Learned estimates of DFT results for known or invented materials

formula & method & remark & valence offset (film less substrate) [eV] \\
\hline
P63/mmc BaAgSb(10-10) on Fm-3m BaSe(100) & ML-r2SCAN+rVV10 with HSE06 band edges & - & 2.15 \\
KF(100)/tetragonal BaTiO$_{3}$(100) heterojunction & ML-r2SCAN+rVV10 with HSE06 band edges & - & -2.87 \\
GaSe(0001) (P6$_{3}$/mmc)/Xe(111) heterojunction & ML-r2SCAN+rVV10 with HSE06 band edges & - & 2.67 \\
BeSe(110)/Mg$_{2}$Ge(111) heterojunction & ML-r2SCAN+rVV10 with HSE06 band edges & - & -2.51 \\
PrOBr(001)/SiC(110) (F$\bar{4}$3m) heterojunction & ML-r2SCAN+rVV10 with HSE06 band edges & 4f levels left out & -1.54 \\
CaNb$_{2}$O$_{4}$(011)/monoclinic HfS$_{2}$(10$\bar{1}$) heterojunction & ML-r2SCAN+rVV10 with HSE06 band edges & - & 1.53 \\
Sc$_{2}$O$_{2}$Se(0001) (P6$_{3}$/mmc)/trigonal Si$_{3}$N$_{4}$(10$\bar{1}$0) heterojunction & ML-r2SCAN+rVV10 with HSE06 band edges & - & 0.65 \\
Pnnm FeSe2(101) on F-43m InP(100), fit 2 & ML-r2SCAN+rVV10 with HSE06 band edges & - & 0.17 \\
KCl(100)/Ba$_{5}$Ta$_{4}$O$_{15}$(0001) heterojunction & ML-r2SCAN+rVV10 with HSE06 band edges & - & -0.62 \\
rhombohedral Ga$_{2}$O$_{3}$(01$\bar{1}$2)/La$_{2}$Si$_{2}$O$_{7}$(011) heterojunction & ML-r2SCAN+rVV10 with HSE06 band edges & - & -0.45 \\
Ca$_{2}$Si(001)/Si(100) heterojunction & ML-r2SCAN+rVV10 with HSE06 band edges & - & 0.41 \\
CdTe(110)/ZnCN$_{2}$(100) heterojunction & ML-r2SCAN+rVV10 with HSE06 band edges & - & 1.31 \\
MoSe$_{2}$(0001)/ZnGa$_{2}$Te$_{4}$(001) heterojunction, fit 2 & ML-r2SCAN+rVV10 with HSE06 band edges & - & -0.47 \\
NaF(100)/InPO$_{4}$(011) heterojunction & ML-r2SCAN+rVV10 with HSE06 band edges & - & -1.22 \\
AlF$_{3}$(10$\bar{1}$1)/Ca$_{3}$BiN(110) heterojunction & ML-r2SCAN+rVV10 with HSE06 band edges & - & -7.25 \\
monoclinic HfZrO$_{4}$(001) [ferroelectric hafnia (100)]/SiC(110) (F$\bar{4}$3m) heterojunction, fit 4 & ML-r2SCAN+rVV10 with HSE06 band edges & - & -2.48 \\